ML estimates for real and hypothetical materials (not calculations):

[ML-HSE06] monoclinic As4P2H2Se3O9 [No. 4]: estimated minimum direct band gap with spin-orbit coupling = 3.77 eV
[ML-r²SCAN with HSE06's shift] amorphous Sn58Hf42 oxide (remark: a learned potential made the glass; this method failed a lab check): refractive index at 633 nm = 2.057